Estimates, from a fitted model

For each compound: ML-estimated volume per atom [Å³]; ML-estimated bulk modulus K [GPa]; ML-estimated highest phonon frequency [cm⁻¹]; ML-estimated Debye θ [kelvins]; ML-estimated thermal conductivity λ [W/(m K)]
Li2HgSnSe4 is 25.7 35 358 192 1.36
YSi2Se2 is 22.9 47 459 291 8.2
GdCF4 is 13.24 57 1064 300 2.26
SrMg2Ti2O7 is 10.99 160 802 631 2.31
Mo2ReO6 is 10.85 250 763 545 14.1
KPN5O2 is 14.26 24 1848 353 2.57
Cd2BN2Cl is 15.86 75 1479 266 3.57
NiH10Ba4Se2O8 is 13.71 35 3137 256 1.32
Li2SWO6 is 12.31 38 1146 338 1.81
GdP2In is 23.4 73 314 286 4.26
EuTi2Ga2 is 20.7 65 247 282 8.5
GdH12 is 9.50 15 2814 322 2.97
Ho(MnAl2)4 is 15.28 110 396 494 12.7
Eu4Sb2N4F5 is 15.55 80 617 291 2.82
MgAs2H2F14 is 12.40 13 1473 267 2.12
Gd3Au4Sn4 is 23.1 90 174 210 8.6